Q: What does ML-r2SCAN meta-GGA give for BaCaCu2O4 [I4/mmm]?
A: The distance to the next conduction band of its spin is 0.32 eV.

Q: What does ML-r2SCAN+U give for Mg3MnO4 [P2_1/m]?
A: The distance to the next conduction band of its spin is 1.25 eV.

Task: estimate the ML-r2SCAN+U+rVV10 result for Al10H22MoN4O16Sb4 [P-1].
Answer: distance to the next conduction band of its spin 0.18 eV

Task: estimate the ML-r2SCAN+rVV10 result for PuIBrCl [Imm2].
Answer: distance to the next conduction band of its spin 0.03 eV